Surrogate-model predictions

ML-estimated r2SCAN+rVV10 gives CuS2(110) deposited on KErS2(10-14) (remark: this method failed a lab check: work of separation) a work of separation of 0.6 J/m^2.
ML-estimated r2SCAN+rVV10 gives MnPt(101) deposited on KLaTe2(01-12) (remark: this method failed a lab check: work of separation) a work of separation of 1.2 J/m^2.